{"compound": "FeNi3 on a GaAs(100) substrate", "method": "ML-r²SCAN with HSE06 band edges", "remark": "this method failed a lab check", "n-type Schottky barrier height [eV]": 0.67}
{"compound": "FrNaHgS2", "space_group": "Cmme", "method": "ML-HSE06", "predicted band gap [eV]": 3.30}